Approximate values: calculated results with some random noise added.

According to approximate hybrid DFT (HSE06), the transition level ε(2+/+) measured from the VBM for the Mg_Si-C_N complex in β-trisilicon tetranitride (remark: C_N–Mg_Si can rearrange into a lower defect) equals about 0.3 eV.
The partition energy in In0.25Ga0.75N relative to GaN for the In0.25Ga0.75N/GaN(0001) heterojunction with an interfacial S_N defect (at a coverage of 2.85 × 10¹⁴ atoms cm⁻²), according to approximate hybrid DFT (HSE06), is -0.40 eV.
Question: For PbI2 monolayer/Sn(100), what is the unrelaxed W_sep in approximate r2SCAN+rVV10? Answer: about 0.45 J/m^2.
Approximate r2SCAN+rVV10 puts the work of separation for Fd-3m LaRh2(111) on R-3m MgAl2Se4(0001) (remark: this method failed a lab check: work of separation) at about 0.77 J/m^2.
For C on O's site next to Ga on Zr's site in monoclinic ZrO2 (P21/c), we find the approximate DFT (r2SCAN) lowest energy found relative to the nearest-neighbour configuration for defects 4.47 Å apart in charge state -3 to be about 0.62 eV.
As for the V_O-Si_Y complex in C-type yttrium sesquioxide, the transition level ε(-/3-) measured from the VBM with approximate PBE0 comes out at about 5.52 eV.
Within approximate DFT (r2SCAN), the upper bound on the migration barrier in the (1 0 0) plane for Ta_i migration in orthorhombic disilicon dinitride oxide (Cmc2_1, doubly positive, unpaired electrons: 3) comes to about 3.87 eV.
For reference, the approximate hybrid DFT (HSE06) association energy (neutral pair from neutral constituents, positive means attraction) for the Si_i-Se_Si complex in diamond cubic elemental silicon (Fd-3m) (remark: Se_Si–Si_i(0) has rearranged away from the named sites) is about 3.48 eV.
As for Bi2Se3/antimonene bilayer (remark: unreliable, as it has next to no gap; this method failed a lab check: barrier for holes), the barrier height for holes going from antimonene to Bi2Se3 with approximate r2SCAN+rVV10 with HSE06 band edges comes out at 0.7 eV.
In the case of the Y_Al-N_O complex in sapphire (aluminum(III) oxide), the transition level ε(+/0) measured from the VBM from approximate DFT (r2SCAN) is about 1.0 eV.
The predicted metastable transition level ε(6+/5+) measured down from the CBM for C on O's site next to Si on Hf's site in monoclinic HfO2 (P21/c) (remark: C_O–Si_Hf(+6) has rearranged away from the named sites; C_O–Si_Hf(+6) may not be converged), using approximate hybrid DFT (HSE06), is 2.8 eV.
The max. E_TS over solute jumps obtained with approximate DFT (r2SCAN) for V_Si-mediated Sb_Si diffusion in 3C-carborundum (F-43m, singly positive, unpaired electrons: 2) is about 5.4 eV.
In the approximate r2SCAN+rVV10 with HSE06 band edges description of I4/mmm Sm2O2Te(103) on P-4m2 InGaSb2(112) [zincblende (110)] (remark: 4f levels left out), the barrier height for electrons going from InGaSb2 to Sm2O2Te is 0.8 eV.
As for Sn_i migration in rock salt magnesium monoxide (Fm-3m, net charge +4), the E_mig for 3D diffusion with approximate hybrid DFT (HSE06) comes out at 3.0 eV.
The approximate r2SCAN+rVV10 with HSE06 band edges barrier height for electrons going from MoS2 to BiTeCl for BiTeCl on MoS2 is -1.14 eV.
Note on the V_Sn-F_O complex in α-tin(II) oxide (P4/nmm): association energy (E_F at the CBM, positive means attraction) with approximate hybrid DFT (HSE06) is about 1.0 eV.
We report the approximate DFT (r2SCAN) E_mig for 3D diffusion for Na_i migration in zinc blende indium monophosphide (F-43m, singly positive) as 1.01 eV.
